According to ML-r²SCAN+rVV10, CuAu(101) on Li2CO3(001) (zabuyelite structure) (remark: this method failed a lab check) has a reversible work per unit area to separate the interface into two free surfaces of 0.42 J/m².
According to ML-r²SCAN+rVV10, Ir(001) on Ti₂N(110) (remark: this method failed a lab check) has a reversible work per unit area to separate the interface into two free surfaces of 5.09 J/m².
According to ML-r²SCAN+rVV10, NiAl(110) on Si-terminated Mo₃Si(110) (remark: this method failed a lab check) has a reversible work per unit area to separate the interface into two free surfaces of 3.15 J/m².
According to ML-r²SCAN+rVV10, Pd(111) on OsB₂(210) (remark: this method failed a lab check) has a reversible work per unit area to separate the interface into two free surfaces of 3.66 J/m².